Values estimated by a neural network for possibly hypothetical materials

When Ag2MgTiS4 (I-4, tetragonal) is calculated with ML-r2SCAN, the electronic permittivity is 6.6.
When a-SiAsTe (atomic ratio Si:As:Te = 37:12:51) is calculated with ML-r²SCAN+rVV10 (remark: a learned potential made the glass), the density is 4.3 g/cm³.
We ran ML-r²SCAN with HSE06 band edges on Vac_Cs in CsBa2GaS4 (Pmn2_1, orthorhombic) (remark: further charges may be stable) and found that its transition level above valence band (0/-1) is 0.7 eV.
When Nd3CuGe2 (I422) is calculated with ML-r2SCAN, the shear modulus is 37 GPa.
We ran ML-r2SCAN on Ti3Ge2Si2Te (Pna2_1, orthorhombic) and found that its bulk modulus is 109 GPa.
We ran ML-r²SCAN+rVV10 on a-Al–Hf–Y–O (23.9 at.% Al, 10.6 at.% Hf, 3.4 at.% Y and 62.1 at.% O) (remark: a learned potential made the glass) and found that its Young's modulus is 148 GPa.
We ran ML-r²SCAN+rVV10, quasi-harmonic to first order on GeAs2 (Pa-3) and found that its mean linear thermal expansion at 300 K by r2SCAN is 12 10⁻⁶/K.
When amorphous Mg0.6Hf0.4Te1.4 on top of GaN is calculated with ML-r²SCAN with hybrid band edges (remark: a learned potential made the glass; this method failed a lab check), the electron barrier is 1.1 eV.
When amorphous FeNiZrB alloy (atomic ratio Fe:Ni:Zr:B = 63:17:12:8) is calculated with ML-r2SCAN (remark: a learned potential made the glass; the modulus is about 15% above a fully relaxed glass's), the Young's modulus is 131 GPa.
When Vac_Ca^× in calcium (R-3m, rhombohedral) (Ca-rich) is calculated with ML-r2SCAN, the formation energy is 1.2 eV.
We ran ML-r²SCAN+rVV10 on Ra5SrS6 (C2/m, monoclinic) and found that its shear modulus is 25 GPa.
We ran ML-r²SCAN+rVV10 with HSE06 band edges on BeTe(100) [F-43m] with a MgO(100) [Fm-3m] overlayer, fit 2 and found that its valence offset (film less substrate) is -3.6 eV.
We ran an ML model of the study of adsorption in HSE06+D4 (starting from r²SCAN's structures) on CaHgTi2O6(0001) (R3, rhombohedral) and found that its adsorption energy of CO by HSE06+D4 is -0.6 eV.
We ran ML-r²SCAN+rVV10 on BiGaO3 (I4/m, tetragonal) and found that its predicted band gap is 2.4 eV.
We ran ML-r²SCAN+rVV10 on Ra2ZnAs2 (Ibam) and found that its predicted band gap is 0.9 eV.
When Ca4Mn2O7 (Cmce, orthorhombic) is calculated with ML-r²SCAN+U+rVV10, the formation energy is -2.8 eV per atom.
We ran ML-r2SCAN on the a-SiO2/a-HfO2 interface with Si–V oxide interlayer (cation ratio 75:25) (remark: a learned potential made the glass; this method failed a lab check; the HfO2 is largely crystalline) and found that its threshold shift is -0.14 V.
When RbKAgSb (P21/m) is calculated with ML-HSE06, the predicted band gap is 1.7 eV.
When In0.625Ga0.375As0.875P0.125/Cd0.0625Mg0.9375Se on In0.375Al0.625As(001) is calculated with ML-HSE06 + spin-orbit coupling (remark: this method failed a lab check), the hole barrier from the first layer into the second is 1.7 eV.
We ran ML-r2SCAN on Ba10Sr5Zn15Pt6 (C2/m, monoclinic) and found that its predicted band gap is 0.0 eV.
When In0.125Al0.625Ga0.25N/In0.25Al0.0625Ga0.6875N on Al0.75Ga0.25N(10−10) is calculated with ML-HSE06 + spin-orbit coupling (remark: this method failed a lab check), the hole barrier from the first layer into the second is -0.6 eV.
We ran ML-r²SCAN+U+rVV10 on La2TiNbO3N3 (R3, rhombohedral) and found that its shear modulus is 84 GPa.
When the interface of PbTiO3 with La0.5Y0.5ScO3 grown on KTaO3(001) is calculated with an ML model of a dielectric-dependent hybrid + spin-orbit coupling (remark: this method failed a lab check), the electron barrier from the first layer into the second is 2.9 eV.
We ran ML-r²SCAN+rVV10 on P63/mmc Cr2AlC(10-10) on Pnma MoO3(100) (remark: this method failed a lab check) and found that its work of separation is 1.2 J/m².
We ran ML-r2SCAN on CdSiTe3 (P-31m) and found that its shear modulus is 10 GPa.
We ran ML-r²SCAN with HSE06 band edges on Zn_Sc in Sr6ScAl(BO3)6 (R-3, rhombohedral) (remark: further charges may be stable) and found that its transition level above valence band (0/-1) is 1.6 eV.
We ran ML-r2SCAN on La3Sn9P16Pd16 (I4/mmm, tetragonal) and found that its formation energy is -0.6 eV per atom.
When amorphous BLaO3 on top of GaN is calculated with ML-r²SCAN with hybrid band edges (remark: a learned potential made the glass; this method failed a lab check), the electron barrier is 2.6 eV.
When Hf3MoO5 (Cmcm, orthorhombic) is calculated with ML-r2SCAN, the predicted band gap is 0.0 eV.
We ran an ML model of a learned potential on amorphous As22Si9Te61Se8 and found that its density is 5.0 g/cm³.
We ran ML-r2SCAN on Fe3Ta on amorphous SiO2 (remark: a learned potential made the glass; this method failed a lab check) and found that its effective work function is 4.1 eV.
We ran ML-r2SCAN on LiMgSb(11-20) (P6_3mc, hexagonal) and found that its surface energy is 0.6 J/m².